Output of a DFT surrogate for materials that may not exist:

ML-r²SCAN+rVV10 run on rock salt-type NbN(001) covered by Pb(111) (remark: this method failed a lab check) finished: interface separation energy = 1.05 J/m2
ML-r²SCAN and HSE06 run on Be3Ni(OH)6Cl2 in R-3m, No. 166 finished: ion-clamped dielectric constant = 2.59
ML-r²SCAN+rVV10 with HSE06 band edges run on 1L GeS in contact with TiSe2 (remark: this method failed a lab check) finished: n-type barrier height = 2.06 eV
ML-r²SCAN+D4 run on CeCoB4 in I4/mmm, No. 139 finished: estimated VBM–CBM gap = 0.00 eV
ML-r²SCAN+rVV10 run on 1L HfSe2 in contact with Ni(111) finished: unrelaxed work of adhesion = 1.13 J/m2
ML-DFT (r2SCAN) run on Ir3Ni/ZrO2 interface (remark: a learned potential made the glass; this method failed a lab check) finished: effective workfunction Φ_eff = 4.76 eV
ML-r²SCAN+rVV10 run on Ca3Hf5 in Cmmm, No. 65, (001) surface finished: specific surface energy = 0.60 J/m2
ML-r²SCAN with HSE06 band edges run on YNbCo2Sb2 in P-4m2, No. 115, H_i, at the defect's most favorable μ limit (remark: further charges may be stable) finished: defect formation enthalpy with the Fermi energy at midgap = 0.95 eV
ML-r²SCAN+rVV10 run on K3ScTe3 in C2/m finished: estimated VBM–CBM gap = 2.23 eV
ML-DFT (r2SCAN) run on (SrO)0.64(ZrO2)0.36 glass (remark: a learned potential made the glass) finished: static relative permittivity = 15.7
ML-r²SCAN with HSE06 band edges run on ordered Cd0.8Zn0.2S in R3m, No. 160, Zn_Cd, at the defect's most favorable μ limit (remark: further charges may be stable) finished: defect formation enthalpy with the Fermi energy at midgap = -0.01 eV
ML-DFT (r2SCAN) run on Sr6Ti9Si11B3N3O46 in P1 (remark: without LO-TO splitting) finished: ω_max(Γ) = 1298 cm-1
ML-r²SCAN+rVV10 with HSE06 band edges run on fluorite-type CaF2(111) covered by CuPd(110) finished: n-type barrier height = 4.21 eV
ML-r²SCAN+rVV10 with HSE06 band edges run on 1L GaSe in contact with PtTe (remark: this method failed a lab check) finished: n-type barrier height = 1.36 eV
ML-r²SCAN+rVV10 run on MgGeSb in P63mc, No. 186 finished: E_form = -0.09 eV per atom
ML-hybrid DFT (HSE06) run on Na3ZnMn2F9 in C2/m, No. 12 finished: estimated VBM–CBM gap = 4.47 eV